La3PS2 in P-3m1, (10-10) surface by ML-r2SCAN+rVV10 → E_vac − EF 2.74 eV
orthorhombic cadmium sulfate in No. 31 by ML-r2SCAN meta-GGA → bulk modulus B0 67 GPa
orthorhombic Y3CoO6 in No. 26, V(O)×, O-rich chemical potentials by ML-r2SCAN meta-GGA → E_f 3.16 eV
NaNbO3/LaScO3 on PbSnO3(001) by an ML model of a dielectric-dependent hybrid+SOC (remark: this method failed a lab check) → conduction band step from NaNbO3 to LaScO3 2.87 eV